| Crystal | Theory | Remark | Effective work function [eV] |
|---|---|---|---|
| crystalline TiCuN2 gate on a-ZrO2 | ML-r²SCAN | a learned potential made the glass; this method failed a lab check | 4.16 |
| Tc3Mn gate on a-Al2O3 | ML-r²SCAN | a learned potential made the glass; this method failed a lab check | 4.18 |
| crystalline Ti3TaC4 gate on a-HfSiO4, interfacial oxygen 2 nm⁻² | ML-r²SCAN | a learned potential made the glass; this method failed a lab check | 5.65 |
| crystalline Ir3Ni on amorphous HfO2 with 2 O/nm² between them | ML-r²SCAN | a learned potential made the glass; this method failed a lab check | 5.21 |